Estimated by a model fitted to DFT

Within ML-HSE06, the Sb-Be pair (Sb(Si)–Be(i)) in β-SiC is found to have a pairing energy for neutral pair from neutral constituents (isolated defects minus complex) of 0.23 eV.
Within ML-estimated HSE06, P on Zn's site next to Y on Zn's site in ZnTe (space group F-43m) is found to have a pairing energy for Fermi level at the valence band maximum (isolated defects minus complex) of 0.05 eV.
The Ta-Ti pair (Ta(La)–Ti(Al)) in rhombohedral perovskite LaAlO3 was studied in ML-predicted HSE06, where its pairing energy for (Ta(La)–Ti(Al))^+ formed from Ta(La)^+ + Ti(Al)^0 (isolated defects minus complex) equals 0.34 eV.
The Te-Zr pair (Te(O)–Zr(Hf)) in monoclinic HfO2 was studied in surrogate HSE06, where its pairing energy for (Te(O)–Zr(Hf))^4+ formed from Te(O)^4+ + Zr(Hf)^0 (isolated defects minus complex) equals 0.18 eV.